Surrogate-model predictions

Pm-3m CoAl(110) on Fm-3m Au(110) by ML-estimated r²SCAN+rVV10 => interfacial work of separation 3.1 J m-2
Pmmn Cu3Al(100) on P6322 Ni3N(0001) by ML-estimated r²SCAN+rVV10 => interfacial work of separation 4.4 J m-2
film of Co2MnGa(100) on Au(100) by ML-estimated r²SCAN+rVV10 => interfacial work of separation 3.8 J m-2
Pm-3m YMg(110) on P63/mmc Zn(0001) by ML-estimated r²SCAN+rVV10 => interfacial work of separation 2 J m-2
Pmmn RuB2(110) on R-3m Sr2NI(0001) by ML-estimated r²SCAN+rVV10 (remark: this method failed a lab check: work of separation) => interfacial work of separation 0.3 J m-2
Ti-terminated Ti2GaC(0001) (211 MAX type) with a La(111) overlayer by ML-estimated r²SCAN+rVV10 (remark: this method has passed no lab check, and failed one on pairs that react) => interfacial work of separation 2.8 J m-2
film of LaSe(100) on Si(100) by ML-estimated r²SCAN+rVV10 (remark: this method failed a lab check: work of separation) => interfacial work of separation 1.7 J m-2
film of Ho(0001) on LaNi2(111) by ML-estimated r²SCAN+rVV10 => interfacial work of separation 2.6 J m-2
film of TmAu(110) on Au(111) by ML-estimated r²SCAN+rVV10 => interfacial work of separation 2.8 J m-2
film of NbPd3(101) on BaSe3(101) by ML-estimated r²SCAN+rVV10 (remark: this method failed a lab check: work of separation) => interfacial work of separation 3.1 J m-2
LiF(110) (rock salt type) with an Ag(111) overlayer by ML-estimated r²SCAN+rVV10 (remark: this method failed a lab check: a work of adhesion's change between two substrates) => interfacial work of separation 0.5 J m-2
Pm-3m HoMg(100) on P-4m2 Si3Ge(112) [diamond structure (110)] by ML-estimated r²SCAN+rVV10 (remark: this method failed a lab check: work of separation) => interfacial work of separation 3.1 J m-2
Fm-3m Pd(111) on I4/mcm Fe2B(101) by ML-estimated r²SCAN+rVV10 => interfacial work of separation 3.9 J m-2
C2/m CoGe(110) on P6/mmm ThNi2(0001) by ML-estimated r²SCAN+rVV10 => interfacial work of separation 3.9 J m-2
film of Pt2Si(112) on Ti3Al(0001) by ML-estimated r²SCAN+rVV10 => interfacial work of separation 4.2 J m-2
P6/mmm LaCu2(10-11) on P21/c LaTaO4(100) by ML-estimated r²SCAN+rVV10 (remark: this method failed a lab check: work of separation) => interfacial work of separation 1.3 J m-2
C2/m CoGe(001) on P-62m TaN(11-20) by ML-estimated r²SCAN+rVV10 => interfacial work of separation 2.5 J m-2
P-43m Cu3NbSe4(100) on C2/m Al2O3(100) by ML-estimated r²SCAN+rVV10 => interfacial work of separation 0.6 J m-2
film of SiC(111)A (F-43m) on Cs2SnCl6(111) by ML-estimated r²SCAN+rVV10 => interfacial work of separation 0.9 J m-2
film of B6P(10-11) on cubic CdS(110) by ML-estimated r²SCAN+rVV10 => interfacial work of separation 1.8 J m-2
MoO2(010) (tugarinovite type) with a La(111) overlayer by ML-estimated r²SCAN+rVV10 (remark: this method has passed no lab check, and failed one on pairs that react) => interfacial work of separation 3.2 J m-2
Nb2O5(110) (B-type pentoxide type) with an Au(001) overlayer by ML-estimated r²SCAN+rVV10 (remark: this method failed a lab check: a work of adhesion's change between two substrates) => interfacial work of separation 0.7 J m-2
film of Ag3PSe4(010) on CdAs2(100) by ML-estimated r²SCAN+rVV10 => interfacial work of separation 0.6 J m-2
film of ThNi2(0001) on InP(110) by ML-estimated r²SCAN+rVV10 (remark: this method failed a lab check: work of separation) => interfacial work of separation 3.1 J m-2
film of ZrRh3(111) on Al(110) by ML-estimated r²SCAN+rVV10 => interfacial work of separation 3.9 J m-2
P42/mnm MoO2(100) on P-31c Ti3O(10-10) by ML-estimated r²SCAN+rVV10 => interfacial work of separation 3.4 J m-2
P63/mmc Mo2GaC(0001) on P63/mmc K3Sb(10-10) by ML-estimated r²SCAN+rVV10 (remark: this method failed a lab check: work of separation) => interfacial work of separation 1.2 J m-2
film of polar orthorhombic ZrO2(110) on Sr2GeSe4(010) by ML-estimated r²SCAN+rVV10 => interfacial work of separation 0.9 J m-2
film of GaSb(100) on Bi2OS2(001) by ML-estimated r²SCAN+rVV10 => interfacial work of separation 0.3 J m-2
I4/m Ta4N5(100) on P63/mmc Os(10-10) by ML-estimated r²SCAN+rVV10 => interfacial work of separation 3.7 J m-2
film of HfSi2(001) on PtSi(011) by ML-estimated r²SCAN+rVV10 => interfacial work of separation 2.2 J m-2
film of CuAl2(110) on CaB2O4(001) by ML-estimated r²SCAN+rVV10 (remark: this method failed a lab check: work of separation) => interfacial work of separation 0.6 J m-2